Estimated by a model fitted to DFT

Crystal, Theory, Remark, Ideal work of separation [J m⁻²]
orthorhombic V₃B₄ (110)/cubic Co (100) junction, ML-predicted r²SCAN+rVV10, -, 4.41
rhombohedral PdCoO₂ (011̄2)/cubic Ti₃InN (100) junction, ML-predicted r²SCAN+rVV10, -, 3.6
cubic BaSnO₃ (110)/orthorhombic NaAlF₄ (010) junction, ML-predicted r²SCAN+rVV10, -, 0.45
RuAl (110)/ZnWO₄ (010) (wolframite type) interface, ML-predicted r²SCAN+rVV10, this method failed a lab check: a work of adhesion's change between two substrates, 1.19
tetragonal MoSi₂ (001)/cubic SiC₂N₄ (110) junction, ML-predicted r²SCAN+rVV10, this method failed a lab check: work of separation, 0.98
CuPd (110)/Al-terminated AlB₂ (0001) (aluminium diboride type) interface, ML-predicted r²SCAN+rVV10, "this method has passed no lab check, and failed one on pairs that react", 4.13
hexagonal WC (112̄0)/hexagonal NbSi₂ (0001) junction, ML-predicted r²SCAN+rVV10, -, 4.35
monoclinic Pt₅Se₄ (001)/cubic CdS (110) junction, ML-predicted r²SCAN+rVV10, this method failed a lab check: work of separation, 0.58
orthorhombic Pd₃B (001)/tetragonal TiGa₃ (112) junction, ML-predicted r²SCAN+rVV10, -, 2.94
tetragonal NbTe₄ (110)/orthorhombic Ca₃SiO (001) junction, ML-predicted r²SCAN+rVV10, this method failed a lab check: work of separation, 1.48
La (111)/MgF₂ (110) (rutile type) interface, ML-predicted r²SCAN+rVV10, this method failed a lab check: a work of adhesion's change between two substrates, 0.77
Pm-3m TiRu(110) on Pnma SrH2(011), ML-predicted r²SCAN+rVV10, this method failed a lab check: work of separation, 1.91
tetragonal CuAu (101)/orthorhombic Si₂CN₄ (100) junction, ML-predicted r²SCAN+rVV10, this method failed a lab check: work of separation, 1.26
cubic K₂PtCl₆ (110)/cubic AlAs (110) junction, ML-predicted r²SCAN+rVV10, -, 0.51
hexagonal CoSn (202̄1)/hexagonal Pd₂Ge (101̄0) junction, ML-predicted r²SCAN+rVV10, -, 2.61
Cr (110)/Li₂CO₃ (001) (zabuyelite type) interface, ML-predicted r²SCAN+rVV10, this method failed a lab check: a work of adhesion's change between two substrates, 0.44
P-62m Pt2Ge(10-11) on P2/c ScNbO4(11-1), ML-predicted r²SCAN+rVV10, this method failed a lab check: work of separation, 1.06
Ni (111)/Si₂N₂O (010) (sinoite type) interface, ML-predicted r²SCAN+rVV10, this method failed its lab check, 2.46
cubic VFeSb (110)/tetragonal Sr₃Ti₂O₇ (001) junction, ML-predicted r²SCAN+rVV10, -, 1.46
tetragonal W₂B (101)/orthorhombic CrB₄ (101) junction, ML-predicted r²SCAN+rVV10, -, 4.55
C2/m CuAl(10-1) on R-3m MgCN2(01-12), ML-predicted r²SCAN+rVV10, this method failed a lab check: work of separation, 0.76
cubic PaIr₃ (100)/tetragonal La₂O₂Te (102) junction, ML-predicted r²SCAN+rVV10, this method failed a lab check: work of separation, 1.63
cubic Ta (100)/cubic ScS (100) junction, ML-predicted r²SCAN+rVV10, -, 2.09
tetragonal BiOF (001)/trigonal Rb₂PtC₂ (101̄0) junction, ML-predicted r²SCAN+rVV10, -, 0.32